Machine-learning estimates, not calculations

gallium(III) nitride, Fe substitutional on Ga adjacent to an Y substitutional on Ga by estimated hybrid DFT (HSE06) => binding energy E_b (Fe_Ga^× + Y_Ga^× -> (Fe_Ga-Y_Ga)^×, energy released on pairing) 0.07 eV
monoclinic hafnia, N substitutional on O adjacent to a N interstitial defect by surrogate hybrid DFT (HSE06) => binding energy E_b (N_O^•••• + N_i^•• -> (N_O-N_i)^••••••, energy released on pairing) -0.49 eV